Approximate values from a learned model for materials that may not exist.

formula, theory, remark, work of separation [J/m²]
Pnma SrZrO3 (010)/P6_3/mmc BN (0001) stack, ML-r2SCAN+rVV10, this method failed a lab check, 0.49
P2/c GdTaO4 (001)/R-3m RbLuSe2 (0001) stack, ML-r2SCAN+rVV10, this method failed a lab check, 0.23
Im-3m Mo (111)/R-3m Bi2Te2S (0001) stack, ML-r2SCAN+rVV10, this method failed a lab check, 1.88
P-3m1 La2O2Se (01-11)/I-42d CuPN2 (100) stack, ML-r2SCAN+rVV10, this method failed a lab check, 1.22
Im-3m Nb (100)/I-42d CuGaSe2 (110) stack, ML-r2SCAN+rVV10, this method failed a lab check, 2.68
I-4 Cu2ZnSnSe4 (100)/P2_1/m HfS3 (001) stack, ML-r2SCAN+rVV10, this method failed a lab check, 0.16
Fd-3m LaMg2 (111)/I-42d CuInSe2 (101) stack, ML-r2SCAN+rVV10, this method failed a lab check, 2.14
P6_3/mmc ZrNi3 (0001)/Cmcm Sr3Sn2O7 (100) stack, ML-r2SCAN+rVV10, this method failed a lab check, 1.30
P4/mbm KAlF4 (001)/I-42d AgAlSe2 (110) stack, ML-r2SCAN+rVV10, this method failed a lab check, 0.12
"Fm-3m NaCl (110)/P4_2/mnm ZnF2 (110) stack, lattice match 4", ML-r2SCAN+rVV10, this method failed a lab check, 0.61
R-3m CuGaO2 (01-12)/Immm LiC (112) stack, ML-r2SCAN+rVV10, this method failed a lab check, 0.96
P3m1 CuScS2(11-20) on P212121 Ag2SiO3(010), ML-r2SCAN+rVV10, this method failed a lab check, 1.47
Fm-3m K2S (110)/Cmce Ta3I7 (001) stack, ML-r2SCAN+rVV10, this method failed a lab check, 0.23
Pnnm Pd2B (110)/Pbam Y4C5 (100) stack, ML-r2SCAN+rVV10, this method failed a lab check, 2.37
"P4/mbm V3B2 (201)/Fm-3m CaO (100) stack, lattice match 2", ML-r2SCAN+rVV10, this method failed a lab check, 1.19
F-43m GaAs (110)/Pm-3m Sr3BiN (110) stack, ML-r2SCAN+rVV10, this method failed a lab check, 0.59